Machine-learning estimates, not calculations

surrogate HSE06 hybrid DFT gives a defect pair of Ta at the Ga position and Sb at the Ga position in β-Ga2O3 a binding energy of the complex (Sb_Ga^2+ + Ta_Ga^2+ → (Sb_Ga–Ta_Ga)^4+, energy cost of separating the pair) of -1.26 eV.